Neural-network predictions for materials that may not exist (not calculations).

Task: estimate the ML-DFT-r2SCAN result for LaScCTe (P6₃mc, hexagonal).
Answer: cohesive energy 5.4 eV/atom